Surrogate-model predictions

We ran ML-estimated HSE06 on a complex of interstitial Ni and Hf substituting for Ga (Ni<sub>i</sub>–Hf<sub>Ga</sub>) in β-Ga<sub>2</sub>O<sub>3</sub> (remark: shallow levels aren't counted) and found that its (+2/+1) charge transition level above the VBM is 2.78 eV.

We ran ML-predicted HSE06 on a complex of interstitial Mn and Si substituting for Al (Mn<sub>i</sub>–Si<sub>Al</sub>) in alpha-Al<sub>2</sub>O<sub>3</sub> and found that its pairing energy (p-type limit, E<sub>F</sub> = E<sub>v</sub>, isolated defects minus complex) is -1.38 eV.

When a vacancy of O next to interstitial Cu in Si2N2O (Cmc21) is calculated with ML-predicted HSE06, the pairing energy (neutral defects, isolated defects minus complex) is 2.22 eV.

We ran surrogate HSE06 on Hf on Al's site next to interstitial Fe in wurtzite AlN (P63mc) and found that its pairing energy (Hf<sub>Al</sub><sup>•</sup> + Fe<sub>i</sub><sup>•</sup> ⇌ (Hf<sub>Al</sub>-Fe<sub>i</sub>)<sup>••</sup>, isolated defects minus complex) is -0.39 eV.

When a complex of C substituting for O and C substituting for O (C<sub>O</sub>–C<sub>O</sub>) in hexagonal La<sub>2</sub>O<sub>3</sub> (P-3m1) is calculated with ML-estimated HSE06 (remark: shallow levels aren't counted), the (+4/+2) charge transition level above the VBM is 2.42 eV.

We ran estimated HSE06 on a complex of Sr substituting for Ga and Hf substituting for Ga (Sr<sub>Ga</sub>–Hf<sub>Ga</sub>) in α-GaN and found that its pairing energy (Hf<sub>Ga</sub><sup>•</sup> + Sr<sub>Ga</sub><sup>×</sup> ⇌ (Hf<sub>Ga</sub>-Sr<sub>Ga</sub>)<sup>•</sup>, isolated defects minus complex) is 0.23 eV.

We ran ML-predicted HSE06 on a complex of interstitial K and Ga substituting for Ti (K<sub>i</sub>–Ga<sub>Ti</sub>) in anatase O<sub>2</sub>Ti and found that its pairing energy (Ga<sub>Ti</sub><sup>×</sup> + K<sub>i</sub><sup>•</sup> ⇌ (Ga<sub>Ti</sub>-K<sub>i</sub>)<sup>•</sup>, isolated defects minus complex) is 0.24 eV.

We ran estimated r2SCAN on vacancy-mediated Zr diffusion on the C sublattice in C (Fd-3m) (diamond-cubic, q = +2) and found that its migration barrier is 9.82 eV.